Surrogate-model predictions

## C (Fd-3m), vanadium (V, which isn't a vacancy) on C's site next to interstitial Fe
ML-estimated HSE06 hybrid DFT results
remark: shallow levels aren't counted
acceptor level (-/0) above Ev: 4.42 eV

## ferroelectric orthorhombic HfO2, (N_O–Lu_Hf) defect complex
estimated HSE06 hybrid DFT results
remark: shallow levels aren't counted
transition level (2+/4+) above Ev: 1.19 eV

## 4H-SiC (P63mc, no. 186), (Si_C–Mg_C) defect complex
ML-estimated HSE06 hybrid DFT results
remark: shallow levels aren't counted
double acceptor level (2-/-) above Ev: 2.32 eV

## alpha-quartz SiO2 (P3221, no. 154), (Zr_Si–Cd_Si) defect complex
ML-predicted HSE06 hybrid DFT results
remark: shallow levels aren't counted
double acceptor level (2-/-) above Ev: 3.2 eV

## corundum (Al2O3), (Co_i–As_O) defect complex
estimated HSE06 hybrid DFT results
remark: shallow levels aren't counted
triple donor level (2+/3+) above Ev: 1.72 eV

## monoclinic Ga2O3, (Sc_Ga–As_Ga) defect complex
estimated HSE06 hybrid DFT results
remark: shallow levels aren't counted
transition level (0/2+) above Ev: 2.89 eV

## rhombohedral LaAlO3, (Zn_La–N_O) defect complex
ML-estimated HSE06 hybrid DFT results
remark: shallow levels aren't counted
transition level (4+/5+) above Ev: 0.09 eV

## HfZrO4 (Pc, no. 7), (Na_i–v_O) defect complex, an ordered alloy
ML-estimated HSE06 hybrid DFT results
remark: shallow levels aren't counted
double acceptor level (2-/-) above Ev: 5.49 eV

## GaN, (Cu_i–As_N) defect complex
ML-HSE06 hybrid DFT results
remark: shallow levels aren't counted
transition level (-/+) above Ev: 3.04 eV

## 2H-WS2, (Ge_W–Be_W) defect complex
surrogate HSE06 hybrid DFT results
remark: shallow levels aren't counted
triple acceptor level (3-/2-) above Ev: 1.33 eV

## β-Si3N4, (Te_N–Fe_Si) defect complex
ML-estimated HSE06 hybrid DFT results
remark: shallow levels aren't counted
triple acceptor level (3-/2-) above Ev: 5.66 eV

## rutile SnO2, (Mg_Sn–Be_Sn) defect complex
ML-predicted HSE06 hybrid DFT results
remark: shallow levels aren't counted
double acceptor level (2-/-) above Ev: 1.59 eV

## ZnSe, (Re_Zn–Cl_Se) defect complex
surrogate HSE06 hybrid DFT results
remark: shallow levels aren't counted
donor level (0/+) above Ev: 1.81 eV

## CuAu-I ordered InGaAs2 (P-4m2), Ge on In's site next to a vacancy of Ga, an ordered alloy
ML-HSE06 hybrid DFT results
remark: shallow levels aren't counted
double acceptor level (2-/-) above Ev: 0.35 eV

## AlN, (Si_Al–Lu_Al) defect complex
estimated HSE06 hybrid DFT results
remark: shallow levels aren't counted
acceptor level (-/0) above Ev: 5.25 eV

## hafnon (HfSiO4), (v_Si–S_O) defect complex
estimated HSE06 hybrid DFT results
remark: shallow levels aren't counted
transition level (4-/2-) above Ev: 4.23 eV

## wurtzite ZnO (P63mc), In on Zn's site next to interstitial Zn
surrogate HSE06 hybrid DFT results
remark: shallow levels aren't counted
transition level (+/3+) above Ev: 2.22 eV

## monoclinic ZrO2 (P21/c), La on Zr's site next to interstitial C
ML-estimated HSE06 hybrid DFT results
remark: shallow levels aren't counted
acceptor level (-/0) above Ev: 3.25 eV

## Si, (N_Si–Hf_Si) defect complex
ML-HSE06 hybrid DFT results
remark: shallow levels aren't counted
donor level (0/+) above Ev: 0.44 eV

## ZrSiO4 (I41/amd, no. 141), (Mn_i–Ga_Zr) defect complex
ML-predicted HSE06 hybrid DFT results
remark: shallow levels aren't counted
double acceptor level (2-/-) above Ev: 5.73 eV

## cubic ZnS, (P_S–Li_Zn) defect complex
ML-predicted HSE06 hybrid DFT results
remark: shallow levels aren't counted
double acceptor level (2-/-) above Ev: 1.75 eV

## hexagonal La2O3 (P-3m1), Li on La's site next to interstitial Fe
ML-estimated HSE06 hybrid DFT results
remark: shallow levels aren't counted
double acceptor level (2-/-) above Ev: 3.92 eV

## cubic Y2O3, (Ti_Y–In_Y) defect complex
ML-predicted HSE06 hybrid DFT results
remark: shallow levels aren't counted
acceptor level (-/0) above Ev: 4.96 eV

## GaAs, (Se_As–K_Ga) defect complex
surrogate HSE06 hybrid DFT results
remark: shallow levels aren't counted
donor level (0/+) above Ev: 0.17 eV